These calculated values have been blurred a little, so none is exact

Formula & Symmetry & Case & Functional & Remark & Result \\
\hline
α-quartz SiO2 & - & nearest-neighbor pair of N at an O site and Mg at a Si site & approximate HSE06 & Mg_Si–N_O can rearrange into a lower defect & complex binding energy for total charge -1 1.21 eV \\
diamond cubic Si & - & N_Si substitutional defect paired with one In atom in place of a host Si atom at nearest-neighbour distance & approximate HSE06 & - & energy lowering upon pairing, In_Si(-1) + N_Si(+1) → In_Si–N_Si(0) 1.75 eV \\
HfO2 & Pca21 & N atom occupying an O site & approximate HSE06 & - & +1/0 ionization level above the VBM 1.91 eV \\
monoclinic ZrO2 & - & yttrium atom occupying a zirconium site next to an Y_Zr substitution & approximate HSE06 & the host may rearrange around Y_Zr–Y_Zr(+2); the host may rearrange around Y_Zr(+1) & binding energy (positive if they attract) (Fermi level at the host's own trapped hole's level) 1.15 eV \\
rutile SnO2 & - & missing O atom paired with a vacant Sn site & approximate HSE06 & v_O–v_Sn can rearrange into a lower defect; v_Sn can rearrange into a lower defect & association energy for v_O(+2) + v_Sn(-3) → v_O–v_Sn(-1) 4.66 eV \\
Ge-I & - & S at a Ge site beside Al on the Ge site & approximate HSE06 & - & pair binding energy at total charge 0 0.8 eV \\
alpha-Al2O3 & R-3c & nearest-neighbor pair of an Y atom occupying an Al site and N replacing an O atom & approximate HSE06 & - & pair binding energy for a Fermi level at mid-gap -0.26 eV \\
4H-SiC & - & O_C-Ti_Si complex & approximate HSE06 & - & +1/0 transition level relative to the CBM (downward) 1.14 eV \\
diamond (C) & - & B in place of one C atom paired with a H_i interstitial & approximate HSE06 & - & binding energy of the -2 complex -1.59 eV \\
AlN & - & O interstitial in charge state 0, wurtzite & approximate r2SCAN & - & hopping barrier for long-range diffusion (in all three dimensions) 1.27 eV \\
wurtzite GaN & P63mc & nearest-neighbor pair of a H atom at an interstitial site and a H interstitial & approximate HSE06 & - & binding energy (positive if they attract) (between neutral defects) 2.58 eV \\
NiSi2 & Fm-3m & Pt_Ni–V_Ni complex, fluorite-type & approximate r2SCAN & In r2SCAN the search met a form with two or more host atoms on other elements' sites, 3.0 eV under the path's top; The r2SCAN search in 96 sites also met a path whose top is at only about 2.9 eV & rate-limiting migration barrier (in all three dimensions) 3.36 eV \\